Estimates, from a fitted model

Columns: ML-estimated bandgap [eV]; ML-estimated formation enthalpy [eV/atom]; ML-estimated compression modulus [GPa]; ML-estimated thermal conductivity [W/(m K)]
VCu₂BrO₄: 1.66 -1.43 53 2.5
Si₀.₉P₀.₁: 1.10 -0.09 89 19
KP₃(TeO₆)₂: 4.47 -2.01 39.8 1.8
Cd2BiAsO6: 3.01 -1.43 85 1.6
CsZnSbS₃: 2.55 -0.88 19.7 0.69
Ba2TlAsO6: 2.20 -2.16 125 2.7
Ir₀.₂Rh₀.₈Br₃: 1.44 -0.55 22.4 1.3
CuTa₂PS₁₀: 1.60 -0.64 26.8 2.0